These calculated values have been blurred a little, so none is exact.

Note that the approximate HSE06 hybrid DFT (+1/0) donor level above the valence band for the complex formed by C on the O site and C on the O site (C_O–C_O) in alpha-aluminum(III) oxide (R-3c, no. 167) (remark: a level of C_O–C_O may be missing) is 3.84 eV.
This section concerns Zr vacancy in HfZrO4 (Pc, an ordered alloy) (remark: v_Zr can rearrange into a lower defect), whose (-2/-4) transition level above the valence band in approximate PBE0 is 2.1 eV.
The (+1/0) donor level above the valence band for the complex formed by substitutional O and substitutional Sn (O_C–Sn_C) in diamond (carbon), according to approximate HSE06 hybrid DFT, is 1.7 eV.
In the approximate PBE0 description of Al on Zn's site next to N on O's site in InGaZnO4 (P2/m, an ordered alloy) (remark: Al_Zn–N_O(+5) has rearranged away from the named sites; Al_Zn–N_O(+5) may not be converged; the host may rearrange around Al_Zn–N_O(+5)), the (+5/+1) transition level above the valence band is about 1.1 eV.
